ML estimates (not first-principles results)

crystal  space group  method  electronic permittivity
YPb2SbO6  Fm-3m, No. 225  ML-hybrid DFT (HSE06)  5.04
zinc silver bismuth sulfide Zn2AgBiS4  I-42m, No. 121  ML-DFT (r2SCAN)  7.40